{"compound": "PdReF6", "space_group": "R-3", "method": "ML-r2SCAN meta-GGA", "electron effective mass [electron masses]": 9.1}
{"compound": "(0001) W2CoAl3 surface", "space_group": "P6_3/mmc, No. 194", "method": "ML-DFT (PBEsol)", "surface energy [J/m²]": 2.54}
{"compound": "amorphous In44Zn39Ni17 oxide", "method": "ML-r2SCAN meta-GGA", "remark": "a learned potential made the glass", "static dielectric constant": 14.6}
{"compound": "(10-11) Mn3Te4 surface", "space_group": "P6_3/m, No. 176", "method": "ML-r2SCAN meta-GGA", "work function [eV]": 5.04}
{"compound": "phosphorene monolayer supported on cobalt disilicide (110)", "method": "ML-r²SCAN+rVV10 with HSE06 band edges", "remark": "this method failed a lab check", "electron barrier [eV]": 0.58}
{"compound": "crystalline Ba3ScN4/amorphous hafnium oxide", "method": "ML-r2SCAN meta-GGA", "remark": "a learned potential made the glass; this method failed a lab check", "effective work function [eV]": 3.53}
{"compound": "C18H12In2O2", "space_group": "P-1", "method": "ML-r²SCAN+rVV10", "estimated band gap [eV]": 2.63}
{"compound": "Ni2B on 4H-SiC(000-1)", "method": "ML-r2SCAN meta-GGA", "interface energy [J/m²]": 1.70}
{"compound": "tin disulfide (0001) (P-3m1) covered by titanium(10-10) (P6_3/mmc)", "method": "ML-r²SCAN+rVV10", "remark": "this method failed a lab check", "work of separation [J/m²]": 4.60}
{"compound": "La5Si10Ir3PtRh3", "space_group": "P-4m2", "method": "ML-r2SCAN meta-GGA", "plasma frequency [eV]": 3.39}
{"compound": "Y5FeSb2Se5", "space_group": "C2/m, No. 12", "system": "neutral selenium vacancy, Se-rich", "method": "ML-r2SCAN meta-GGA", "formation energy [eV]": 4.24}
{"compound": "Pt", "space_group": "Fm-3m", "system": "dilute Ru solute", "method": "ML-r2SCAN meta-GGA", "heat of solution from its element [eV]": -0.08}